compound	space group	case	theory	remark	result
fcc titanium	-	isolated As impurity	ML-r2SCAN	-	solution energy relative to the elemental solute -1.83 eV
monoclinic CsPOF4	No. 14	-	ML-r2SCAN	-	electron effective mass 0.56 m_e
amorphous Ga40Si35Al13Ti12 oxide	-	-	ML-r2SCAN	a learned potential made the glass	ΔE_f -2.75 eV/atom
orthorhombic Zn(IO3)2 (zinc iodate)	No. 60	-	ML-r2SCAN	-	bulk elastic modulus 58 GPa
Mg2Si(110)/hexagonal MoTe2(0001) junction	-	-	ML-r²SCAN+rVV10 with HSE06 band edges	-	valence band step from MoTe2 to Mg2Si 0.81 eV
monoclinic Co2SnGe	No. 14	-	ML-r2SCAN	without LO-TO splitting	highest Γ-point phonon frequency 297 cm^-1
Zn in Ir at 800 K	-	-	ML-r2SCAN	-	Gibbs free energy of grain boundary segregation -0.30 eV
Ag(110) on a CaCl2(010) substrate	-	-	ML-r²SCAN+rVV10 with HSE06 band edges	this method failed a lab check	φ_Bn 2.89 eV
SrP(10-10)/Ga3PO7(11-20) junction	-	-	ML-r²SCAN+rVV10 with HSE06 band edges	-	valence band step from Ga3PO7 to SrP 3.85 eV
monoclinic Ge5TeSe4	No. 6	-	ML-r2SCAN	-	electronic contribution to the dielectric constant from r2SCAN 23.9
Ca3WO6	P21/c	(010) surface, from the bulk band edges	ML-HSE06	-	ionization potential 7.46 eV
AuSb2/SiGe(100)	-	-	ML-r²SCAN with HSE06 band edges	this method failed a lab check	φ_Bn 0.74 eV
β-Ga1.75Al0.25O3/β-Al0.25In0.5Ga1.25O3 interface on β-Al0.25Ga1.75O3(010)	-	-	an ML model of a dielectric-dependent hybrid + SOC	this method failed a lab check	conduction band step from β-Al0.25Ga1.75O3 to β-Al0.25In0.5Ga1.25O3 -0.59 eV
Zr-terminated SrZrO3(010) covered by Bi(0001)	-	-	ML-r²SCAN+rVV10 with HSE06 band edges	-	φ_Bn 2.63 eV
cubic Zn4B6O13	No. 217	-	ML-r2SCAN	-	static k value 7.3
tetragonal KSn4(PO4)3	No. 96	temperature: 300 K	ML-r2SCAN	-	κ_lat without phonon-isotope scattering 0.71 W m⁻¹ K⁻¹
KBr(110) covered by Pd(001)	-	-	ML-r²SCAN+rVV10 with HSE06 band edges	-	φ_Bn 2.36 eV
ZrO2–crystalline Os interface	-	-	ML-r2SCAN	a learned potential made the glass; this method failed a lab check	effective metal work function 4.56 eV
monoclinic Zr2SnGe	No. 11	-	ML-r2SCAN	-	estimated electronic band gap 0.00 eV
ZrTiO	P4/nmm	(001) surface	an ML model of the study of adsorption in HSE06+D4 (starting from r²SCAN's structures)	-	E_ads of CO (HSE06+D4) -1.01 eV
Ni3Si/4H-SiC(000-1)	-	-	ML-r2SCAN	-	interfacial energy 1.51 J/m2
monoclinic CdAl4Se7	No. 12	-	ML-DD-RSH-CAM	-	estimated electronic band gap 2.88 eV
NiHfF6	P-31c	-	ML-r²SCAN+U	without LO-TO splitting	highest Γ-point phonon frequency 654 cm^-1
Y2CuIn8	P4/mmm	(112) surface	ML-r2SCAN	-	electron work function 4.04 eV